Estimates, from a fitted model

Each compound, then its ML-estimated band gap [eV]
Ag₃TeClO₄, 2.0
BaGd2S4, 2.9
Dy2O0.75S2.25, 2.9
Ca0.06Cu0.94CrO2, 3.1
LaTe₀.₈₅Br₀.₁₅F, 1.9
Lu₂Se₄Sr, 2.3
SnSe₀.₂₅O₀.₇₅, 0.9
Cu2Sn0.8Si0.2S3, 1.3
Ba₃Gd₁.₉₈Dy₀.₀₂P₄S₁₆, 3.5
BeTe₀.₅Se₀.₅, 3.1
YSGaO₂, 3.6
FeGa2.9Al0.1, 0.41
AgYSi0.92Ge0.08S4, 3.1
CdSi, 0.70
P4/ncc Rb₄BaSe₃, 3.0
Ga₁.₃Cu₀.₇Se₂.₅, 1.6
K3ScGa2S6, 2.9
In₂Tb₃S₇I, 2.2
Cu0.665Ga0.5969In0.0381Ge0.36S2, 2.3
Nd4Te0.8Se2.2O4, 2.0
Cs₃Sb₁.₉Bi₀.₁Br₉, 2.5
Pr₀.₈VBi₀.₂O₄, 2.8
AgAl₀.₁₂In₀.₈₈Te₂, 1.1
CsGd₁.₂₅La₀.₇₅Ag₃Se₅, 1.7
Fe₁.₅₇Ga₀.₄₃O₃, 2.2
K₃In₅H₂O₁₀, 3.6
Fm3̄m IS₀.₉₆Se₀.₀₄, 1.9
MnTlSnS₄, 1.7
Tb₈CrS₁₃Br, 1.7
RuPb₀.₉Sr₀.₁O₃, 0.35
Nd₃Ni₀.₈Mg₀.₂GaO₇, 3.5
La1.92Bi0.08O3, 4.8